ML-DD-r2SCANH with spin-orbit coupling gives KTeVO6 in P21/c an estimated VBM–CBM gap of 5.02 eV.
ML-r2SCAN+U+rVV10 predicts that the (100) surface of Na2Lu2Ti3O10 in C2/c has a surface formation energy of 0.69 J m⁻².
ML-r2SCAN with HSE06 band edges gives a S atom occupying a Se lattice site in MgBeSe₂ in I-42d (under the most favorable growth conditions for the defect) (remark: further charges may be stable) a formation energy for E_F in the middle of the band gap of 0.22 eV.
ML-r2SCAN+rVV10 predicts that NdHg(100)/orthorhombic CsPbBr₃(010) (remark: this method failed a lab check) has a separation work of 1.76 J m⁻².
ML-DFT (r2SCAN) predicts that HfMn on an a-HfO₂ substrate (remark: a learned potential made the glass) has a work of adhesion W_ad for rigid separation of 3.61 J m⁻².
ML-DFT (r2SCAN) predicts that Na2TiF6 in P321 (at 300 K) has a κ_L (isotopically pure) of 0.98 W m⁻¹ K⁻¹.
ML-r2SCAN+rVV10 with HSE06 band edges gives a Hg-on-Cu antisite in CuHg₂AlS₄ in I-4 (remark: further charges may be stable) a transition level ε(0/1+) measured from the VBM of 1.31 eV.
ML-r2SCAN with HSE06 band edges predicts that a Li atom occupying a Be lattice site in Be₈Al₄PoSb₄Te₇ in P-1 (under the most favorable growth conditions for the defect) (remark: further charges may be stable) has a formation energy for E_F in the middle of the band gap of 0.23 eV.
ML-r2SCAN+rVV10 predicts that C₁₈H₃₂Cl₂N₁₂O₄Zn in P-1 has a formation enthalpy of -0.28 eV/atom.
ML-DFT (r2SCAN) gives Ag3Au3Ge4Si6Se12 in R3m a B_0 of 54 GPa.
ML-r2SCAN+rVV10 gives amorphous 67.9In₂O₃·13.2Ga₂O₃·7.5Al₂O₃·11.3GeO₂ (remark: a learned potential made the glass) a density of 6.31 g/cm^3.
ML-r2SCAN+U predicts that a (101) slab of NiSeO₃ (nickel(II) selenite) in Pnma (from the bulk band edges) has an E_vac − E_VBM of 6.68 eV.